Surrogate-model predictions

At the surrogate HSE06 level, Sn substituting for Hf next to interstitial Cu in ferroelectric orthorhombic HfO2 (remark: shallow levels aren't counted) shows a transition level above valence band (-1/-3) of 5.16 eV.
At the ML-estimated r2SCAN level, Ni interstitial carrying total charge +2 in SiC [P63mc] (4H) shows a migration energy of 2.27 eV.